{"compound": "cubic Al1 Be2 C1 Ta3", "space_group": "Fd3̄m", "method": "ML-r2SCAN", "plasma frequency [eV]": 1.92}
{"compound": "orthorhombic thallium oxychloride (TlOCl)", "space_group": "Pmn2₁", "method": "ML-r²SCAN+U and HSE06", "electronic permittivity": 4.65}
{"compound": "Ca(001)–B-type pentoxide-type Ta₂O₅(100) interface", "method": "ML-r²SCAN+rVV10", "remark": "this method failed a lab check", "work of separation [J/m²]": 1.90}
{"compound": "cubic P1 Rh1 Se1", "space_group": "P2₁3", "system": "S_Se center, at the defect's most favorable μ limit", "method": "ML-r²SCAN with HSE06 band edges", "remark": "further charges may be stable", "formation energy with Fermi level in mid gap [eV]": 0.12}
{"compound": "tetragonal Cd1 In4 Ni1(001)", "space_group": "I4/mcm", "method": "ML-r2SCAN", "work function [eV]": 3.96}
{"compound": "LaGa2N3", "space_group": "P-3m1", "system": "interstitial N", "method": "ML-HSE06", "remark": "further charges may be stable", "transition level above valence band (0/-1) [eV]": 1.20}
{"compound": "cubic C3 N6 Sr5(110)", "space_group": "Im3̄m", "method": "an ML model of the study of adsorption in HSE06+D4 (starting from r²SCAN's structures)", "adsorption energy of O by HSE06+D4 [eV]": -0.52}
{"compound": "melt-quenched amorphous Si-Ca-Ba-O-N (cation ratio Si:Ca:Ba = 62:21:17, N/(N+O) = 0.46)", "method": "ML-r²SCAN+rVV10", "remark": "a learned potential made the glass", "Young's modulus [GPa]": 93}
{"compound": "monoclinic Ga3 In8 Y12 Zr9", "space_group": "C2/c", "method": "ML-r2SCAN", "plasma frequency [eV]": 1.31}
{"compound": "TaB deposited on BP(001)", "method": "ML-r²SCAN with HSE06 band edges", "remark": "this method failed a lab check", "electron barrier [eV]": 1.17}
{"compound": "amorphous SiO2/HfO2 with an oxide layer of 50% Ag and 50% Y", "method": "ML-r2SCAN", "remark": "a learned potential made the glass; this method failed a lab check; the HfO2 is largely crystalline", "threshold shift [V]": -0.855}
{"compound": "melt-quenched amorphous Si–Te–Se (8 at.% Si, 16 at.% Te and 76 at.% Se)", "method": "an ML model of a learned potential", "density [g/cm³]": 4.21}
{"compound": "monoclinic Cu1 Ga1 Mn1 Se3", "space_group": "Cc", "method": "ML-r2SCAN", "bulk modulus [GPa]": 62}
{"compound": "monoclinic Hf5 Ni4 Pd4 Zr5(001)", "space_group": "Pm", "method": "ML-r2SCAN", "work function [eV]": 3.69}
{"compound": "hexagonal Fe1 Ga1(101̄0)", "space_group": "P6₃/mmc", "method": "ML-r2SCAN", "adsorption energy of S by r2SCAN [eV]": -1.51}
{"compound": "tetragonal Ca1 Ge2 Pt2", "space_group": "P4/nmm", "method": "ML-r2SCAN", "plasma frequency [eV]": 4.89}
{"compound": "orthorhombic Co11 Cu1 Fe6 Mn4 Pt6", "space_group": "Pmm2", "method": "ML-r2SCAN", "estimated band gap [eV]": 0.00}
{"compound": "BaMg3(CO3)4", "space_group": "R32", "system": "Ge on C's site", "method": "ML-r²SCAN with HSE06 band edges", "remark": "further charges may be stable", "transition level above valence band (0/-1) [eV]": 4.63}
{"compound": "Be(0001)–β-NaFeO2-type LiGaO₂(010) interface", "method": "ML-r²SCAN+rVV10", "remark": "this method failed a lab check", "work of separation [J/m²]": 1.43}
{"compound": "trigonal F9 Fe1 In1 Li1 Na1", "space_group": "P3̄", "method": "ML-HSE06", "estimated band gap [eV]": 2.85}
{"compound": "amorphous Sb20Te68Si12", "method": "ML-r²SCAN+rVV10", "remark": "a learned potential made the glass", "Young's modulus [GPa]": 19.3}
{"compound": "amorphous SiO2/HfO2 with an oxide layer of 75% P and 25% Sm", "method": "ML-r2SCAN", "remark": "a learned potential made the glass; this method failed a lab check; the HfO2 is largely crystalline", "threshold shift [V]": -0.457}
{"compound": "IrTe₂/single-layer GaS contact", "method": "ML-r²SCAN+rVV10 with HSE06 band edges", "remark": "this method failed a lab check", "electron barrier [eV]": 1.30}
{"compound": "TaPt₃ deposited on 3C-SiC(100)", "method": "ML-r²SCAN with HSE06 band edges", "remark": "this method failed a lab check", "electron barrier [eV]": 0.76}
{"compound": "orthorhombic Al2 Lu1 O6 Sc1(210)", "space_group": "Pmc2₁", "method": "ML-r2SCAN", "surface energy [J/m2]": 1.74}
{"compound": "Zn3Ta on amorphous HfO2", "method": "ML-r2SCAN", "remark": "a learned potential made the glass", "unrelaxed work of separation [J/m²]": 1.18}
{"compound": "tetragonal Cd1 Ge2 Mg1 N4", "space_group": "I4̄", "system": "V_Ge center", "method": "ML-r²SCAN with HSE06 band edges", "remark": "further charges may be stable", "transition level above valence band (+1/0) [eV]": 2.06}
{"compound": "Na(110)–B-type pentoxide-type Nb₂O₅(111) interface", "method": "ML-r²SCAN+rVV10 with HSE06 band edges", "electron barrier [eV]": 0.21}
{"compound": "orthorhombic Cd1 Te3 Zn2", "space_group": "Imm2", "method": "ML-r²SCAN+rVV10", "shear modulus [GPa]": 20.4}
{"compound": "Im3̄m Li(100) grown on Fm3̄m TiTe(100)", "method": "ML-r²SCAN+rVV10", "remark": "this method failed a lab check", "work of separation [J/m²]": 0.94}
{"compound": "F in the Al matrix (T = 400 K)", "method": "ML-r2SCAN", "free energy of segregation to grain boundaries [eV]": -0.79}
{"compound": "amorphous B59Hf41 oxide", "method": "ML-r²SCAN with HSE06's shift", "remark": "a learned potential made the glass; this method failed a lab check", "estimated Tauc gap [eV]": 6.10}